Machine-learning estimates for known or invented materials (not simulated directly).

Compound & Functional & Remark & Young's modulus [GPa] \\
\hline
amorphous SiAlO$_x$N$_y$ (Si:Al = 73:27, O:N = 50:50) & ML-r²SCAN+rVV10 & a learned potential made the glass & 173 \\
amorphous As25La30S45 & ML-r²SCAN+rVV10 & a learned potential made the glass & 44.3 \\